Surrogate-model predictions for real and hypothetical materials (not calculations):

Q: What does ML-r2SCAN give for tetragonal Cu1 Mg1 Pd6 [P4/mmm, tetragonal]?
A: The elastic stiffness constant C13 is 150 GPa.